Output of a DFT surrogate for real and hypothetical materials (not first-principles results).

ML-HSE06 + SOC predicts that Al$_{0.1875}$In$_{0.8125}$As/Al$_{0.75}$In$_{0.25}$Sb on a (001) CdTe substrate (remark: this method failed a lab check) has a valence-band edge of In$_{0.8125}$Al$_{0.1875}$As above that of In$_{0.25}$Al$_{0.75}$Sb of -0.10 eV.